compound, theory, remark, ΔV_T [V]
amorphous SiO2/HfO2 with an oxide layer of 75% V and 25% Th, ML-r²SCAN, a learned potential made the glass; this method failed a lab check; the HfO2 is largely crystalline, -0.238
a-SiO2/a-HfO2 heterostructure with a ternary oxide interlayer of 50 cation% In and 50 cation% Yb, ML-r²SCAN, a learned potential made the glass; this method failed a lab check; the HfO2 is largely crystalline, -0.173
amorphous SiO2/HfO2 with an oxide layer of 75% Tc and 25% Ti, ML-r²SCAN, a learned potential made the glass; this method failed a lab check; the HfO2 is largely crystalline, -0.175
a-SiO2/a-HfO2 heterostructure with a ternary oxide interlayer of 75 cation% V and 25 cation% Sm, ML-r²SCAN, a learned potential made the glass; this method failed a lab check; the HfO2 is largely crystalline, -0.259
"amorphous SiO2/HfO2 with an oxide layer of 50% Lu and 50% La, at 3.6×10¹⁴ cations/cm²", ML-r²SCAN, a learned potential made the glass; this method failed a lab check; the HfO2 is largely crystalline, -0.449
amorphous SiO2/HfO2 with an oxide layer of 75% Lu and 25% Ac, ML-r²SCAN, a learned potential made the glass; this method failed a lab check; the HfO2 is largely crystalline, -0.334
a-SiO2/a-HfO2 heterostructure with a ternary oxide interlayer of 75 cation% Be and 25 cation% Lu, ML-r²SCAN, a learned potential made the glass; this method failed a lab check; the HfO2 is largely crystalline, -0.034
a-SiO2/a-HfO2 heterostructure with a ternary oxide interlayer of 75 cation% Ti and 25 cation% La, ML-r²SCAN, a learned potential made the glass; this method failed a lab check; the HfO2 is largely crystalline, -0.219
a-SiO2/a-HfO2 heterostructure with a ternary oxide interlayer of 75 cation% Sn and 25 cation% In, ML-r²SCAN, a learned potential made the glass; this method failed a lab check; the HfO2 is largely crystalline, -0.043
"(Sc,Ta)O_x-inserted amorphous SiO2/HfO2 at a cation dose of 10.9×10¹⁴ cm⁻² (50% Sc, 50% Ta)", ML-r²SCAN, a learned potential made the glass; this method failed a lab check; the HfO2 is largely crystalline, -0.094
amorphous SiO2/HfO2 with an oxide layer of 50% V and 50% Zr, ML-r²SCAN, a learned potential made the glass; this method failed a lab check; the HfO2 is largely crystalline, -0.164
a-SiO2/a-HfO2 heterostructure with a ternary oxide interlayer of 75 cation% Cs and 25 cation% Ti, ML-r²SCAN, a learned potential made the glass; this method failed a lab check; the HfO2 is largely crystalline, -1.722
amorphous SiO2/HfO2 with an oxide layer of 50% Pb and 50% Sr, ML-r²SCAN, a learned potential made the glass; this method failed a lab check; the HfO2 is largely crystalline, -1.103
a-SiO2/a-HfO2 heterostructure with a ternary oxide interlayer of 50 cation% Sn and 50 cation% Te, ML-r²SCAN, a learned potential made the glass; this method failed a lab check; the HfO2 is largely crystalline, -0.415
amorphous SiO2/HfO2 with an oxide layer of 75% Tb and 25% C, ML-r²SCAN, a learned potential made the glass; this method failed a lab check; the HfO2 is largely crystalline, -0.401
"(Sn,Tm)O_x-inserted amorphous SiO2/HfO2 at a cation dose of 10.9×10¹⁴ cm⁻² (50% Sn, 50% Tm)", ML-r²SCAN, a learned potential made the glass; this method failed a lab check; the HfO2 is largely crystalline, -0.134
a-SiO2/a-HfO2 heterostructure with a ternary oxide interlayer of 75 cation% Sc and 25 cation% La, ML-r²SCAN, a learned potential made the glass; this method failed a lab check; the HfO2 is largely crystalline, -0.282
a-SiO2/a-HfO2 heterostructure with a ternary oxide interlayer of 75 cation% Mo and 25 cation% P, ML-r²SCAN, a learned potential made the glass; this method failed a lab check; the HfO2 is largely crystalline, -0.292
a-SiO2/a-HfO2 heterostructure with a ternary oxide interlayer of 75 cation% Mg and 25 cation% Be, ML-r²SCAN, a learned potential made the glass; this method failed a lab check; the HfO2 is largely crystalline, -0.259
a-SiO2/a-HfO2 heterostructure with a ternary oxide interlayer of 75 cation% Sc and 25 cation% Mo, ML-r²SCAN, a learned potential made the glass; this method failed a lab check; the HfO2 is largely crystalline, -0.146
amorphous SiO2/HfO2 with an oxide layer of 50% Nd and 50% Zr, ML-r²SCAN, a learned potential made the glass; this method failed a lab check; the HfO2 is largely crystalline, -0.350
"a-SiO2/a-HfO2 (Gd oxide layer, 3.6×10¹⁴ cations cm⁻²)", ML-r²SCAN, a learned potential made the glass; this method failed a lab check; the HfO2 is largely crystalline, -0.446
amorphous SiO2/HfO2 with an oxide layer of 75% Sn and 25% Ta, ML-r²SCAN, a learned potential made the glass; this method failed a lab check; the HfO2 is largely crystalline, -0.092
a-SiO2/a-HfO2 heterostructure with a ternary oxide interlayer of 75 cation% Tb and 25 cation% Mg, ML-r²SCAN, a learned potential made the glass; this method failed a lab check; the HfO2 is largely crystalline, -0.408